Predictions of a model fitted to DFT for materials that may not exist

When the (11-20) surface of NaDyO2 in R-3m (from the bulk band edges) is calculated with ML-r2SCAN meta-GGA (remark: 4f levels left out), the ionization energy is 4.8 eV.
We ran ML-r²SCAN+rVV10 on amorphous In62Hf23Ta15 oxide (remark: a learned potential made the glass) and found that its ΔEf is -2.5 eV atom⁻¹.